Estimates, from a fitted model

# ML-estimated enthalpy of formation [eV/atom]; ML-estimated Debye temperature [K]; ML-estimated compression modulus [GPa]; ML-estimated melting point [K]; ML-estimated volume per atom [Å^3]
K<sub>2</sub>Ba<sub>3</sub>S<sub>4</sub> | -2.02 220 32 1600 32.5
Mn<sub>3</sub>Mo [No. 194] | -0.04 423 160 1700 13.01
CaYb2 | -0.08 137 18 1000 41.2
GdMg<sub>2</sub>H<sub>7</sub> | -0.42 531 61 1100 9.58
Mn<sub>8</sub>Ag<sub>5</sub> | 0.05 294 80 1300 16.13
aluminum monosulfide | -1.22 323 32 1400 20.9
V<sub>2</sub>Si | -0.55 585 190 2200 13.31
WO<sub>5</sub> | -1.33 211 22 510 14.92